| crystal | space group | functional | ΔH$_f$ (incl. SOC) [eV atom⁻¹] |
|---|---|---|---|
| Rb$_3$Y$_5$Cu$_2$S$_{10}$ | Pnnm, no. 58 | ML-r2SCAN+rVV10 | -1.9 |
| VPdRuSBr2 | P-3m1 | ML-r2SCAN+rVV10 | -0.6 |
| Sr$_4$Bi$_{12}$Ir$_3$Pd$_9$ | P6$_3$/m, no. 176 | ML-r2SCAN+rVV10 | -0.4 |
| ordered Sn$_{0.75}$Ge$_{0.25}$Br$_2$ | R-3m, no. 166 | ML-r2SCAN+rVV10 | -0.7 |
| Sc4Mo2Si3N3 | C2/c | ML-r2SCAN meta-GGA | -1.2 |
| Nd4Bi3S | P2/c | ML-r2SCAN+rVV10 | -1.5 |
| YMo$_2$Te$_2$Se$_4$ | Pc, no. 7 | ML-r2SCAN+rVV10 | -0.9 |
| Ta$_3$CoB$_7$ | Cmcm, no. 63 | ML-r2SCAN meta-GGA | -0.6 |
| YSc$_3$SeS$_3$ | Fm-3m, no. 225 | ML-r2SCAN+rVV10 | -2.1 |
| BiSb3S6 | P21/m | ML-r2SCAN+rVV10 | -0.3 |
| Zn$_2$Sn$_3$HgS$_6$ | P-1, no. 2 | ML-r2SCAN+rVV10 | -0.5 |
| SrMn3In4Cu4Ir2 | R-3m | ML-r2SCAN meta-GGA | -0.2 |
| La2SiBr2 | P-3m1 | ML-r2SCAN+rVV10 | -1.7 |
| Hf2Mg3Ga2Sn4Te2 | Amm2 | ML-r2SCAN meta-GGA | -0.4 |
| Cu2AuSbS4 | I-42m | ML-r2SCAN meta-GGA | -0.2 |
| TaK₂PN₄ | I4̄ | ML-r2SCAN meta-GGA | -0.9 |